## SrEr5Al5MoO18 in P4mm, No. 99
ML-r2SCAN results
theoretical density: 7.6 g/cm^3

## W3Cu4Al2 in Cmcm, No. 63
ML-r2SCAN results
theoretical density: 12 g/cm^3

## C16H14F2Mo2N6O5 in P-1, No. 2
ML-r2SCAN+rVV10 results
theoretical density: 2.1 g/cm^3

## Au3Y2 in Fdd2
ML-r2SCAN results
theoretical density: 12 g/cm^3